Surrogate-model predictions

When L12 ScRh3(110)/413 MAX phase AlTi4N3(0001) is calculated with estimated r2SCAN+rVV10, the work per unit area to separate the interface into two free surfaces is 5.32 J/m².
When cubic ScSb(100)/hexagonal SrIn2P2(0001) is calculated with estimated r2SCAN+rVV10 (remark: this method failed a lab check: work of separation), the work per unit area to separate the interface into two free surfaces is 1.23 J/m².